Estimates for ideal, clean interfaces

SrMg(110) (Pm$\bar{3}$m) deposited on Na(110) (Im$\bar{3}$m)
functional: ML-predicted r²SCAN+rVV10
interfacial work of separation: 0.7 J/m²

P213 PdGa(111) on R-3m Bi2Te3(0001)
functional: ML-predicted r²SCAN+rVV10
remark: this method failed a lab check: work of separation
interfacial work of separation: 0.94 J/m²